amorphous zinc tin lanthanum oxide (Zn₀.₄Sn₀.₃₆La₀.₂₄O₁.₄₈) by ML-r2SCAN+rVV10 (remark: a learned potential made the glass) → formation energy -2.18 eV/atom
amorphous Zr74Ta10Al16 by ML-r²SCAN (remark: a learned potential made the glass) → formation energy -0.02 eV/atom
amorphous Zr48Sb28Bi24 oxide by ML-r2SCAN+rVV10 (remark: a learned potential made the glass) → formation energy -2.53 eV/atom
amorphous Si-In-O (cation ratio Si:In = 88:12) by ML-r2SCAN+rVV10 (remark: a learned potential made the glass) → formation energy -2.81 eV/atom
amorphous hafnium yttrium tantalum oxide (Hf₀.₅₂Y₀.₃Ta₀.₁₈O₁.₉₄) by ML-r2SCAN+rVV10 (remark: a learned potential made the glass) → formation energy -3.66 eV/atom
amorphous tantalum titanium silicon oxide (Ta₀.₇₄Ti₀.₂₁Si₀.₀₅O₂.₃₇) by ML-r2SCAN+rVV10 (remark: a learned potential made the glass) → formation energy -3.07 eV/atom
amorphous silicon zinc gallium indium oxide (Si₀.₄₉Zn₀.₃₆Ga₀.₀₉In₀.₀₆O₁.₅₆₅) by ML-r2SCAN+rVV10 (remark: a learned potential made the glass) → formation energy -2.40 eV/atom
amorphous Zr53Mo26Ti21 oxide by ML-r2SCAN+rVV10 (remark: a learned potential made the glass) → formation energy -3.18 eV/atom
amorphous Al21Te56Se23 by ML-r2SCAN+rVV10 (remark: a learned potential made the glass) → formation energy -0.28 eV/atom
amorphous zinc boron silicon oxide (Zn₀.₃₇B₀.₃₇Si₀.₂₆O₁.₄₄₅) by ML-r2SCAN+rVV10 (remark: a learned potential made the glass) → formation energy -2.37 eV/atom
amorphous Se-La-Zr (27 at.% La and 9 at.% Zr, balance Se) by ML-r2SCAN+rVV10 (remark: a learned potential made the glass) → formation energy -1.73 eV/atom
amorphous tin indium magnesium gallium oxide (Sn₀.₃₅In₀.₂₆Mg₀.₂₅Ga₀.₁₄O₁.₅₅) by ML-r2SCAN+rVV10 (remark: a learned potential made the glass) → formation energy -2.03 eV/atom
amorphous HfAlTiON (17.5 at.% Hf, 15.1 at.% Al, 8.2 at.% Ti, 29.6 at.% O and 29.6 at.% N) by ML-r2SCAN+rVV10 (remark: a learned potential made the glass) → formation energy -2.48 eV/atom
amorphous titanium lanthanum boron oxide (Ti₀.₄₉La₀.₄₈B₀.₀₃O₁.₇₄₅) by ML-r2SCAN+rVV10 (remark: a learned potential made the glass) → formation energy -3.58 eV/atom
amorphous Te-Ge-Si-Se (22 at.% Ge, 21 at.% Si and 14 at.% Se, balance Te) by ML-r2SCAN+rVV10 (remark: a learned potential made the glass) → formation energy -0.02 eV/atom
amorphous Zn-Ge-Sb (24 at.% Ge and 17 at.% Sb, balance Zn) by ML-r2SCAN+rVV10 (remark: a learned potential made the glass) → formation energy 0.19 eV/atom
amorphous Co-B-Y (31 at.% B and 4 at.% Y, balance Co) by ML-r²SCAN (remark: a learned potential made the glass) → formation energy -0.06 eV/atom
amorphous Ge33As7S33Te27 by ML-r2SCAN+rVV10 (remark: a learned potential made the glass) → formation energy -0.09 eV/atom
amorphous Al59Ta41 oxide by ML-r2SCAN+rVV10 (remark: a learned potential made the glass) → formation energy -3.12 eV/atom
amorphous Te-Ta (13 at.% Ta, balance Te) by ML-r2SCAN+rVV10 (remark: a learned potential made the glass) → formation energy -0.03 eV/atom
amorphous Co77B19Si4 by ML-r²SCAN (remark: a learned potential made the glass) → formation energy 0.01 eV/atom
amorphous Si56B36W8 oxynitride with 11% N by ML-r2SCAN+rVV10 (remark: a learned potential made the glass) → formation energy -2.53 eV/atom
amorphous Si-Ge-B-Zr-O (cation ratio Si:Ge:B:Zr = 76:10:9:5) by ML-r2SCAN+rVV10 (remark: a learned potential made the glass) → formation energy -2.84 eV/atom
amorphous Hf45Al27La21Ta7 oxide by ML-r2SCAN+rVV10 (remark: a learned potential made the glass) → formation energy -3.58 eV/atom
amorphous Si62Mo29P9 oxide by ML-r2SCAN+rVV10 (remark: a learned potential made the glass) → formation energy -2.67 eV/atom
amorphous SiZrLaON (20.8 at.% Si, 10.8 at.% Zr, 5.6 at.% La, 45.9 at.% O and 17 at.% N) by ML-r2SCAN+rVV10 (remark: a learned potential made the glass) → formation energy -2.73 eV/atom
amorphous silicon lanthanum aluminum oxide (Si₀.₄La₀.₃Al₀.₃O₁.₇) by ML-r2SCAN+rVV10 (remark: a learned potential made the glass) → formation energy -3.32 eV/atom
amorphous Ba-Si-Zr (11 at.% Si and 10 at.% Zr, balance Ba) by ML-r²SCAN (remark: a learned potential made the glass) → formation energy -0.13 eV/atom
amorphous Fe-W-Ta-Nb (32 at.% W, 27 at.% Ta and 4 at.% Nb, balance Fe) by ML-r²SCAN (remark: a learned potential made the glass) → formation energy 0.27 eV/atom
amorphous Si68B23Mg9 oxynitride with 58% N by ML-r2SCAN+rVV10 (remark: a learned potential made the glass) → formation energy -1.73 eV/atom
amorphous SiInON (36.1 at.% Si, 3.1 at.% In, 28.6 at.% O and 32.2 at.% N) by ML-r2SCAN+rVV10 (remark: a learned potential made the glass) → formation energy -1.79 eV/atom
amorphous Si68Fe21Mg6Al5 oxide by ML-r2SCAN+rVV10 (remark: a learned potential made the glass) → formation energy -2.84 eV/atom